Cs2KRuS4 (I-4) by ML-DFT (r2SCAN) -> c-axis hole mass mh,c 7.5 mₑ
tetragonal HgB2Te4 (I-4) by ML-r²SCAN+rVV10 -> c-axis hole mass mh,c 0.64 mₑ